ML estimates.

When orthorhombic CsLiThSe3 (space group Cmcm) is calculated with ML-r2SCAN+rVV10, the effective mass of holes is 1.76 m_e. When monoclinic C10H16N4O5 (space group C2/c) is calculated with ML-HSE06, the predicted bandgap is 4.86 eV. When ML SnS2/Sb (01-12) is calculated with ML-r2SCAN+rVV10, the rigid work of separation is 0.34 J/m2. When the Nb5Te4 (100) [I4/m]/AlN (10-10) [P63mc] interface is calculated with ML-r2SCAN+rVV10 with HSE06 band edges (remark: this method failed a lab check), the φ_Bn is 3.00 eV.